Output of a DFT surrogate for known or invented materials.

Within ML-HSE06 + SOC, an Al0.875Ga0.125P0.6875Sb0.3125/AlGaAs (Al content 68.75%) heterostructure, (001) orientation, at the in-plane lattice constant of AlAs0.4375P0.5625 (remark: this method failed a lab check) is found to have a band offset CBM(Al0.6875Ga0.3125As) − CBM(Al0.875Ga0.125P0.6875Sb0.3125) of 0.3 eV.
Within ML-r2SCAN+rVV10 with HSE06 band edges, trigonal Ge2Sb2Te5(0001) on a trigonal Nd2O2Se(01-11) substrate (remark: 4f levels left out) is found to have a band offset VBM(Ge2Sb2Te5) − VBM(Nd2O2Se) of 0.6 eV.
chalcopyrite AgAlTe2(101) on a tetragonal Bi2OS2(001) substrate was studied in ML-r2SCAN+rVV10 with HSE06 band edges, where its band offset VBM(AgAlTe2) − VBM(Bi2OS2) equals 0.6 eV.
melt-quenched amorphous Sc2O3/SiO2-doped Al2O3 (14.3 mol% Sc2O3 and 9.5 mol% SiO2) was studied in ML-r2SCAN (remark: a learned potential made the glass), where its formation energy equals -3.2 eV atom⁻¹.